Properties predicted by machine learning for known or invented materials (not simulated directly)

Formula  Space group  Functional  Remark  Result
a-Y0.8Hf0.2O0.97N0.42 deposited on 4H-SiC  -  ML-r²SCAN with hybrid band edges  a learned potential made the glass; this method failed a lab check  electron tunneling barrier -0.19 eV
a-ZrO2–HfO2–Y2O3–SiO2 (46.2 mol% ZrO2, 33 mol% HfO2, 9.9 mol% Y2O3, 11 mol% SiO2)  -  ML-r²SCAN with HSE06's shift  a learned potential made the glass; this method failed a lab check  estimated Tauc gap 5.32 eV
Ca7Mg2S6Sb2(10-12) surface  P-3m1, No. 164  ML-r²SCAN+rVV10  -  surface energy γ 0.68 J m-2
Be15Ir8Ta6  Fm-3m, No. 225  ML-r2SCAN  -  bare plasma frequency ω_pl 2.81 eV